Neural-network predictions for possibly hypothetical materials.

formula	space group	method	remark	result
TiRe on Si(111)	-	ML-r²SCAN with HSE06 band edges	this method failed a lab check	electron barrier 0.3 eV
Ba2Be(BO3)2	R-3m, no. 166	ML-r2SCAN	-	mean electron effective mass 0.6 m_e